Machine-learning estimates, not calculations

* 4H-SiC [P63mc], Cl on Si's site next to Ti on Si's site: ML-HSE06 neutral-state association energy 0.55 eV